# A fitted model's guesses (not calculations)

formula; symmetry; theory; remark; result
amorphous H50Ba39Y11 oxynitride with 25% N; -; ML-r2SCAN+rVV10; a learned potential made the glass; density (d) 5.0 g/cm3
BiInTe2; R3m; ML-DFT-HSE06; -; predicted band gap 0.3 eV
Pm-3m CoGa(110)/C2/c BiVO4(11-1) interface; -; ML-r2SCAN+rVV10 with HSE06 band edges; this method failed a lab check; E_c − E_F at the interface 0.8 eV
CdBe2O3; Immm; ML-DFT-r2SCAN; -; ε_elec from r2SCAN 3.8